These calculated values have been blurred a little, so none is exact

When the magnesium–vacancy pair moving on the titanium sublattice in TiC in #225 (rock-salt) is calculated with approximate r2SCAN (remark: The search reached its limit of time before it had tried every likely hop, so a lower path is likelier than usual; In r2SCAN the search met a form with two or more host atoms on other elements' sites, 3.7 eV under the path's top; The C atoms round a vacancy of Ti can bond to each other in many ways, of which a search meets only some), the migration energy (Em) for three-dimensional transport is 6.41 eV.
We ran approximate r2SCAN on the germanium–vacancy pair moving on the molybdenum sublattice in Mo in #229 (bcc) and found that its migration energy (Em) for three-dimensional transport is 1.46 eV.
When the nitrogen–vacancy pair moving on the carbon sublattice in SiC in #216 (3C, doubly positive, unpaired electrons: 1) is calculated with approximate r2SCAN, the migration energy (Em) for three-dimensional transport is 4.75 eV.
When tin interstitial migration in Cu2O in #224 (cuprite, net charge 0) is calculated with approximate r2SCAN (remark: The lowest form's or the saddle's largest moves, in the smaller cell and then in HSE06, add up to over 0.8 Å, so HSE06's value is less sure), the migration energy (Em) for three-dimensional transport is 1.03 eV.
We ran approximate r2SCAN on iron interstitial migration in WS2 in #194 (bulk 2H, singly positive, unpaired electrons: 3) and found that its (0 0 1) in-plane migration barrier is 0.28 eV.
We ran approximate r2SCAN on calcium interstitial migration in InP in #216 (zinc-blende, doubly positive) and found that its migration energy (Em) for three-dimensional transport is 1.4 eV.
When the titanium–vacancy pair moving on the magnesium sublattice in MgO in #225 (rock-salt, net charge 0) is calculated with approximate r2SCAN, the migration energy (Em) for three-dimensional transport is 3.18 eV.
When arsenic interstitial migration in Sc2O3 in #206 (bixbyite, singly negative) is calculated with approximate r2SCAN, the migration energy (Em) for three-dimensional transport is 1.32 eV.